La16Mo7O44(SeO4) in #8
functional: ML-HSE06
predicted band gap: 4.8 eV

HgAl2Cl8 in #15
functional: ML-HSE06
predicted band gap: 4.1 eV

SrTeF in #71
functional: ML-HSE06
predicted band gap: 0.2 eV

Mn2OH3 in #74
functional: ML-HSE06
predicted band gap: 2.3 eV